# Neural-network predictions for materials that may not exist

According to ML-r²SCAN+SOC, Sc2(SeO3)3 (P63/m) has a r2SCAN gap with the coupling of 4.69 eV.
At the ML-DFT-r2SCAN level, Mg3GaN (Pm-3m) shows a Debye temperature of 546 K.
According to ML-DFT-r2SCAN, MoSc8Ti5 (I-4, no. 82) has a highest plasma frequency of 1.37 eV.
According to ML-DFT-r2SCAN, HfMn8Mo3 (P3m1, no. 156) has a magnetisation of 0.025 T.